The following values are all machine-learning estimates of the named functional's results, rather than calculations or measurements. Some random noise has been added.

With the ML-predicted HSE06 functional, the defect-defect binding energy for Ge substituting for Zn paired with an interstitial H atom at nearest-neighbour distance in zinc-blende ZnTe (remark: all defects neutral) works out to 1.2 eV.
Question: For an extra Co atom between lattice sites in the first coordination shell of one Ca atom in place of a host Zn atom in ZnS, what is the pair binding strength (energy by which the neutral pair lies below its separate neutral constituents) in ML-predicted HSE06? Answer: about 0.77 eV.
Within the ML-predicted HSE06 approximation, the pair binding strength (energy by which the neutral pair lies below its separate neutral constituents) for the nearest-neighbour pair of one Bi atom in place of a host Hf atom and a single As atom replacing O in monoclinic HfO2 takes the value about 4.5 eV.
With ML-predicted HSE06, the defect binding energy (pair and separate parts all uncharged, positive means bound) for interstitial Ni adjacent to an empty O lattice site in ZrSiO4 is about 3.7 eV.
Entry for a pair of adjacent defects in GeO2 (P3121) comprising substitutional W on the Ge site and Br occupying one O site: ML-predicted HSE06 pair stabilization energy (energy saved by combining two neutral defects into a neutral complex) = about 3.15 eV.
[ML-predicted HSE06] The binding energy (energy released when two neutral defects form a neutral pair) for the Li_i defect paired with one Ta atom in place of a host Hf atom at nearest-neighbour distance in polar orthorhombic HfO2 is 1.2 eV.
The binding energy (separated minus paired, all defects neutral) for F at a site normally held by Se as a nearest neighbour of one As atom in place of a host Se atom in bulk 2H-WSe2, according to ML-predicted HSE06, is about 1.3 eV.
Question: For a pair of adjacent defects in monoclinic ZrO2 comprising an interstitial Co atom and substitutional Li on the Zr site, what is the binding energy (neutral pair relative to its separate neutral parts, positive if bound) in ML-predicted HSE06? Answer: 6.0 eV.
For Bi at a site normally held by O and one Pd atom in place of a host Ce atom on neighbouring sites in fluorite CeO2, the binding energy (energy released when two neutral defects form a neutral pair) expected from ML-predicted HSE06 is about 4.7 eV.
ML-predicted HSE06 | GaP with an extra Li atom between lattice sites sitting right next to the Si-on-P substitution (remark: all defects neutral) | defect-pair binding energy | about 1.9 eV
Note on substitutional Si and the Nb-on-C substitution on neighbouring sites in C (Fd-3m): pair binding strength (energy by which the neutral pair lies below its separate neutral constituents) with ML-predicted HSE06 is -1.5 eV.
Going by ML-predicted HSE06, the binding energy (energy released when two neutral defects form a neutral pair) for monolayer MoS2 with P on the Mo sublattice sitting right next to a single O adatom should be 1.0 eV.
The ML-predicted HSE06 data give the pair binding energy (energy of the isolated neutral defects minus that of the neutral pair) for an extra Hf atom between lattice sites as a nearest neighbour of the Cr interstitial in CdTe (F-43m) as 2.5 eV.
For the pair stabilization energy (energy saved by combining two neutral defects into a neutral complex) for interstitial Ti as a nearest neighbour of one Li atom in an interstitial position in TiO2 (P42/mnm), the ML-predicted HSE06 value is about 0.00 eV.
For the C interstitial with an interstitial B atom as its nearest neighbour in zinc-blende ZnSe, the binding energy (energy released when two neutral defects form a neutral pair) expected from ML-predicted HSE06 is 4.5 eV.
The predicted binding energy (energy released when two neutral defects form a neutral pair) for the Ca monovacancy immediately neighbouring C substituting for Ca in CaF2, using ML-predicted HSE06, is 6.6 eV.
